Machine-learning estimates, not calculations

When an orthorhombic ditungsten carbide (111)/rutile ruthenium dioxide (110) stack is calculated with ML-estimated r²SCAN+rVV10, the ideal work of separation is 4.08 J/m^2. When a bcc chromium (110)/orthorhombic chrome carbide (001) stack is calculated with ML-estimated r²SCAN+rVV10, the ideal work of separation is 5.11 J/m^2. When a cubic TmAu (111)/trigonal BaMg2P2 (10-11) stack is calculated with ML-estimated r²SCAN+rVV10 (remark: this method failed a lab check: work of separation), the ideal work of separation is 1.35 J/m^2. We ran ML-estimated r²SCAN+rVV10 on a hexagonal lanthanum (0001)/cubic TbNiSb (110) stack (remark: this method failed a lab check: work of separation) and found that its ideal work of separation is 2.2 J/m^2. We ran ML-estimated r²SCAN+rVV10 on a cubic thorium mononitride (100)/cubic sodium chloride (110) stack (remark: this method failed a lab check: work of separation) and found that its ideal work of separation is 0.53 J/m^2. When P4/mmm TlAlF4(001) on Pm-3m ScF3(100) is calculated with ML-estimated r²SCAN+rVV10, the ideal work of separation is 0.23 J/m^2. When a cubic indium phosphide (110)/rocksaline MgMoN2 (0001) stack is calculated with ML-estimated r²SCAN+rVV10, the ideal work of separation is 1.31 J/m^2. When a hexagonal carbon (0001)/trigonal tantalum hemicarbide (10-10) stack is calculated with ML-estimated r²SCAN+rVV10, the ideal work of separation is 1.77 J/m^2. We ran ML-estimated r²SCAN+rVV10 on a hexagonal scandium monotelluride (10-11)/tetragonal zirconium dihydride (112) stack and found that its ideal work of separation is 1.61 J/m^2. When a bcc niobium (100)/trigonal SrGeTeO6 (11-20) stack is calculated with ML-estimated r²SCAN+rVV10 (remark: this method failed a lab check: work of separation), the ideal work of separation is 3.87 J/m^2. When a tetragonal digallium pentatelluride (101)/tetragonal InGaSb2 (100) [zincblende (110)] stack is calculated with ML-estimated r²SCAN+rVV10, the ideal work of separation is 0.52 J/m^2. When the titanium nitride (001)–Sr-terminated strontium hafnate (010) interface is calculated with ML-estimated r²SCAN+rVV10 (remark: this method failed a lab check: a work of adhesion's change between two substrates), the ideal work of separation is 1.05 J/m^2. We ran ML-estimated r²SCAN+rVV10 on a rhombohedral molybdenum diboride (01-12)/cubic sodium chloride (100) stack (remark: this method failed a lab check: work of separation) and found that its ideal work of separation is 0.7 J/m^2. When Ccce AuSn4(010) on P21/c Ag2SiS3(001) is calculated with ML-estimated r²SCAN+rVV10 (remark: this method failed a lab check: work of separation), the ideal work of separation is 0.46 J/m^2. We ran ML-estimated r²SCAN+rVV10 on Pm-3n Cr3Si(110) on Pmmn RuB2(100) and found that its ideal work of separation is 5.26 J/m^2. We ran ML-estimated r²SCAN+rVV10 on the iron (110)–ε-TaN-structured tantalum nitride (10−11) interface (remark: this method has passed no lab check, and failed one on pairs that react) and found that its ideal work of separation is 3.74 J/m^2. When a tetragonal Ir3Si (001)/aragonite-type lanthanum borate (101) stack is calculated with ML-estimated r²SCAN+rVV10 (remark: this method failed a lab check: work of separation), the ideal work of separation is 1.11 J/m^2. We ran ML-estimated r²SCAN+rVV10 on a trigonal selenium (10-10)/chalcopyrite magnesium germanium phosphide (110) stack and found that its ideal work of separation is 0.62 J/m^2. We ran ML-estimated r²SCAN+rVV10 on a monoclinic tantalum diarsenide (10-1)/fcc silver (110) stack and found that its ideal work of separation is 1.43 J/m^2. We ran ML-estimated r²SCAN+rVV10 on I41md NbP(001) on Pnma Ni2Si(100) and found that its ideal work of separation is 4.33 J/m^2. We ran ML-estimated r²SCAN+rVV10 on a WC-type molybdenum phosphide (10-10)/thortveitite-type indium disilicate (110) stack (remark: this method failed a lab check: work of separation) and found that its ideal work of separation is 0.85 J/m^2. When a C15 HfMo2 (111)/orthorhombic lanthanum gallate (110) stack is calculated with ML-estimated r²SCAN+rVV10 (remark: this method failed a lab check: work of separation), the ideal work of separation is 3.08 J/m^2. When a half-Heusler VFeSb (110)/orthorhombic SrGd2O4 (001) stack is calculated with ML-estimated r²SCAN+rVV10, the ideal work of separation is 1.57 J/m^2. When a tetragonal InGaP2 (112) [zincblende (110)]/columbite calcium metaniobate (100) stack is calculated with ML-estimated r²SCAN+rVV10, the ideal work of separation is 0.59 J/m^2. When a cubic PtAl (111)/trigonal IrGe4 (0001) stack is calculated with ML-estimated r²SCAN+rVV10, the ideal work of separation is 2.9 J/m^2. We ran ML-estimated r²SCAN+rVV10 on RuAl(110) on Si-ended Ti3SiC2(0001) (312 MAX structure) (remark: this method has passed no lab check, and failed one on pairs that react) and found that its ideal work of separation is 4.51 J/m^2. When the palladium (111)–yttrium monosilicide (010) interface is calculated with ML-estimated r²SCAN+rVV10 (remark: this method has passed no lab check, and failed one on pairs that react), the ideal work of separation is 3.59 J/m^2. When Pnna BiNbO4(010) on P4/mbm KAlF4(102) is calculated with ML-estimated r²SCAN+rVV10, the ideal work of separation is 0.49 J/m^2. We ran ML-estimated r²SCAN+rVV10 on a trigonal SrMg2Sb2 (10-11)/tetragonal AgYTe2 (101) stack and found that its ideal work of separation is 0.5 J/m^2. We ran ML-estimated r²SCAN+rVV10 on a rock-salt lithium fluoride (100)/cubic iridium triphosphide (100) stack and found that its ideal work of separation is 0.27 J/m^2. When Zn(0001) on YAlO3(010) (orthorhombic perovskite structure) is calculated with ML-estimated r²SCAN+rVV10 (remark: this method failed a lab check: a work of adhesion's change between two substrates), the ideal work of separation is 1.34 J/m^2. We ran ML-estimated r²SCAN+rVV10 on a cubic TiW (100) [bcc (100)]/hexagonal zinc (0001) stack and found that its ideal work of separation is 3 J/m^2.